Surrogate-model predictions

Compound	Space group	Case	Theory	Remark	Result
4H-SiC	No. 186	O incorporated on the C sublattice adjacent to Cl incorporated on the C sublattice (OC–ClC)	estimated HSE06	shallow levels aren't counted	(2+/+) charge transition level above the VBM 2.06 eV
monoclinic HfO2	No. 14	Cu interstitial adjacent to Na incorporated on the Hf sublattice (Cu_i–Na_Hf)	surrogate HSE06	-	association energy (Na_Hf³⁻ + Cu_i²⁺ → (Na_Hf-Cu_i)⁻, positive = bound) 2.31 eV